Surrogate-model predictions

{"formula": "theta-Al2O3", "case": "O-H pair (O_Al–H_i)", "xc": "ML-HSE06", "association energy (positive = bound) for EF at the CBM [eV]": 0.64}
{"formula": "HfZrO4", "sg": "Pc", "case": "B on Zr's site next to interstitial Li, an ordered alloy", "xc": "estimated HSE06", "association energy (positive = bound) for B_Zr× + Li_i• ⇌ (B_Zr–Li_i)• [eV]": 1.05}
{"formula": "InP", "case": "B-C pair (B_In–C_i)", "xc": "surrogate HSE06", "association energy (positive = bound) for B_In× + C_i•• ⇌ (B_In–C_i)•• [eV]": 1.31}
{"formula": "diamond-cubic Ge", "sg": "Fd-3m", "case": "Al on Ge's site next to Au on Ge's site", "xc": "estimated HSE06", "remark": "shallow levels aren't counted", "acceptor ionization energy (0/-) [eV]": 0.15}
{"formula": "β-Ga2O3", "sg": "C2/m", "case": "Ag-C pair (Ag_Ga–C_Ga)", "xc": "ML-estimated HSE06", "association energy (positive = bound) for Ag_Ga′′ + C_Ga• ⇌ (Ag_Ga–C_Ga)′ [eV]": 1.47}
{"formula": "3C-SiC", "case": "Se-vacancy pair (Se_C–Vac_Si)", "xc": "surrogate HSE06", "remark": "shallow levels aren't counted", "E(+/0) - E_VBM [eV]": 1.47}
{"formula": "SnO2", "sg": "P42/mnm", "case": "Vac_Sn-mediated Mn_Sn diffusion, rutile, triply negative", "xc": "ML-estimated HSE06", "migration barrier [eV]": 3.15}
{"formula": "AlN", "case": "O-O pair (O_i–O_i)", "xc": "ML-estimated HSE06", "remark": "shallow levels aren't counted", "E(+/0) - E_VBM [eV]": 0.39}
{"formula": "cubic Y2O3", "sg": "Ia-3", "case": "C-Li pair (C_O–Li_Y)", "xc": "ML-predicted HSE06", "association energy (positive = bound) for neutral pair from neutral constituents [eV]": 6.37}
{"formula": "LaAlO3", "sg": "R-3c", "case": "Sn hopping between interstitial positions, rhombohedral, doubly positive", "xc": "ML-HSE06", "migration barrier [eV]": 1.53}
{"formula": "cubic Sc2O3", "case": "C-In pair (C_Sc–In_Sc)", "xc": "ML-predicted HSE06", "association energy (positive = bound) for C_Sc′′′ + In_Sc′′ ⇌ (C_Sc–In_Sc)′′′′′ [eV]": 0.46}
{"formula": "monoclinic HfO2", "sg": "P21/c", "case": "Be-Ni pair (Be_Hf–Ni_i)", "xc": "ML-estimated HSE06", "remark": "shallow levels aren't counted", "E(2+/+) - E_VBM [eV]": 0.74}
{"formula": "α-quartz SiO2", "sg": "P3221", "case": "Na-Fe pair (Na_Si–Fe_i)", "xc": "estimated HSE06", "association energy (positive = bound) for Na_Si′′′ + Fe_i× ⇌ (Na_Si–Fe_i)′′′ [eV]": 0.99}
{"formula": "fluorite CaF2", "case": "N-vacancy pair (N_F–Vac_Ca)", "xc": "estimated HSE06", "remark": "shallow levels aren't counted", "acceptor ionization energy (0/-) [eV]": 3.78}
{"formula": "diamond (C)", "case": "Ga-H pair (Ga_C–H_i)", "xc": "ML-predicted HSE06", "remark": "shallow levels aren't counted", "acceptor ionization energy (0/-) [eV]": 4.29}
{"formula": "ZnSe", "sg": "F-43m", "case": "Ni migration by the interstitial mechanism, zinc-blende, charge +2", "xc": "surrogate HSE06", "migration barrier [eV]": 0.56}